{"formula": "Cs3Pt2O4", "sg": "Cmcm", "case": "(010) slab", "xc": "an ML model of the study of adsorption in HSE06 (starting from r²SCAN's structures)", "adsorption energy E_ads of F at the HSE06 level [eV]": 0.09}
{"formula": "IrPd8", "sg": "I4/mmm", "case": "(110) surface", "xc": "ML-BEEF-vdW, on RPBE's structures", "BEEF-vdW adsorption energy of CO [eV]": -1.77}
{"formula": "In3Ge2S2", "sg": "R-3m", "case": "(0001) slab", "xc": "an ML model of the study of adsorption in HSE06 (starting from r²SCAN's structures)", "adsorption energy E_ads of H at the HSE06 level [eV]": 0.22}
{"formula": "NbCo2", "sg": "C2/m", "case": "(131) surface", "xc": "ML-RPBE", "E_ads(H) from RPBE [eV]": -0.69}
{"formula": "Sn2Ge2Te3", "sg": "R-3m", "case": "(0001) slab", "xc": "ML-DFT-r2SCAN", "*CO adsorption energy ΔE from r2SCAN [eV]": -0.14}
{"formula": "RbMn2Te4", "sg": "P2/m", "case": "(10-1) slab", "xc": "ML-RPBE", "E_ads(N) from RPBE [eV]": 1.61}
{"formula": "CaPd2Al3", "sg": "P6/mmm", "case": "(30-31) slab", "xc": "ML-RPBE", "E_ads(H) from RPBE [eV]": -0.34}
{"formula": "Fe3AlSi5", "sg": "C2/c", "case": "(100) slab", "xc": "ML-DFT-r2SCAN", "*OH adsorption energy ΔE from r2SCAN [eV]": -1.30}
{"formula": "WGa3", "sg": "Pmmn", "case": "(011) slab", "xc": "ML-DFT-r2SCAN", "*NH3 adsorption energy ΔE from r2SCAN [eV]": -0.79}
{"formula": "AgCd2GaTe4", "sg": "I-42m", "case": "(101) surface", "xc": "an ML model of the study of adsorption in HSE06+D4 (starting from r²SCAN's structures)", "ΔE_H* (HSE06+D4) [eV]": 0.96}
{"formula": "Ir2MnSn", "sg": "Fm-3m", "case": "(110) slab", "xc": "ML-DFT-r2SCAN", "meta-GGA (r2SCAN) adsorption energy for *N [eV]": -0.10}
{"formula": "yttrium indate", "sg": "R-3", "case": "(11-20) slab", "xc": "ML-RPBE", "E_ads(H) from RPBE [eV]": -0.25}
{"formula": "Ag6PtIn3", "sg": "P21/m", "case": "(101) surface", "xc": "ML-DFT-r2SCAN", "*H2O adsorption energy ΔE from r2SCAN [eV]": -0.32}
{"formula": "CrV2O4", "sg": "Cmmm", "case": "(201) slab", "xc": "ML-RPBE", "E_ads(N) from RPBE [eV]": 0.10}
{"formula": "MgPtIn", "sg": "Pnma", "case": "(210) slab", "xc": "ML-RPBE", "HCOO adsorption energy (RPBE) [eV]": -1.82}
{"formula": "BiB7O12", "sg": "C2/m", "case": "(100) surface", "xc": "ML-RPBE", "E_ads(H) from RPBE [eV]": 1.07}
{"formula": "SrRhO3", "sg": "I4/mcm", "case": "(312) slab", "xc": "ML-RPBE", "E_ads(O) from RPBE [eV]": 1.83}
{"formula": "Zr4ZnGeB6", "sg": "Amm2", "case": "(113) surface", "xc": "ML-DFT-r2SCAN", "meta-GGA (r2SCAN) adsorption energy for *H [eV]": -1.00}
{"formula": "Cs4Li3Hf4AgSe12", "sg": "R-3", "case": "(10-14) surface", "xc": "an ML model of the study of adsorption in HSE06 (starting from r²SCAN's structures)", "adsorption energy E_ads of S at the HSE06 level [eV]": 0.17}
{"formula": "TbNiGe2", "sg": "Cmcm", "case": "(131) slab", "xc": "ML-RPBE", "E_ads(O) from RPBE [eV]": -0.72}
{"formula": "NbMnC2", "sg": "R-3m", "case": "(01-15) slab", "xc": "ML-BEEF-vdW, on RPBE's structures", "adsorption energy ΔE_H calculated with the BEEF-vdW functional [eV]": -0.17}
{"formula": "WZnAl2", "sg": "P4/nmm", "case": "(101) slab", "xc": "an ML model of the study of adsorption in HSE06+D4 (starting from r²SCAN's structures)", "CO adsorption energy (HSE06+D4) [eV]": -2.30}
{"formula": "Ti3AlC4", "sg": "Pm-3m", "case": "(100) surface", "xc": "an ML model of the study of adsorption in HSE06+D4 (starting from r²SCAN's structures)", "ΔE_S* (HSE06+D4) [eV]": -2.03}
{"formula": "IrNi2", "sg": "P-3m1", "case": "(0001) slab", "xc": "ML-DFT-r2SCAN", "*H2O adsorption energy ΔE from r2SCAN [eV]": -0.54}
{"formula": "LaSc3O4", "sg": "Pm-3n", "case": "(100) slab", "xc": "ML-DFT-r2SCAN", "meta-GGA (r2SCAN) adsorption energy for *H [eV]": -0.94}
{"formula": "Pd7S3", "sg": "C2/m", "case": "(20-1) slab", "xc": "ML-BEEF-vdW, on RPBE's structures", "adsorption energy ΔE_H calculated with the BEEF-vdW functional [eV]": -0.15}
{"formula": "Na3Ce2PaS6", "sg": "C2/m", "case": "(20-1) slab", "xc": "an ML model of the study of adsorption in HSE06+D4 (starting from r²SCAN's structures)", "ΔE_H* (HSE06+D4) [eV]": -0.08}
{"formula": "NiInGe", "sg": "Pbcm", "case": "(120) slab", "xc": "an ML model of the study of adsorption in HSE06 (starting from r²SCAN's structures)", "adsorption energy E_ads of H at the HSE06 level [eV]": -0.18}
{"formula": "BaWO4", "sg": "I41/a", "case": "(001) surface", "xc": "ML-RPBE", "E_ads(N) from RPBE [eV]": 2.80}
{"formula": "Eu8TaNb4O21", "sg": "P4/mmm", "case": "(103) slab", "xc": "ML-DFT-r2SCAN", "meta-GGA (r2SCAN) adsorption energy for *H [eV]": -0.62}
{"formula": "Sc3CoPd4", "sg": "Immm", "case": "(150) slab", "xc": "ML-RPBE", "E_ads(H) from RPBE [eV]": -0.57}
{"formula": "TlCd6InS6N2", "sg": "Pmn21", "case": "(100) slab", "xc": "an ML model of the study of adsorption in HSE06+D4 (starting from r²SCAN+rVV10's structures)", "HCOO adsorption energy (HSE06+D4) [eV]": -0.57}